Within ML-r²SCAN+rVV10, amorphous W20.8Y5.1Nb1.1O72.9 (remark: a learned potential made the glass) is found to have an elastic modulus (E) of 40.8 GPa. Ba14 Cu1 O16 Zn1 (P4/mmm, no. 123) was studied in ML-r²SCAN, where its shear modulus μ equals 36.8 GPa.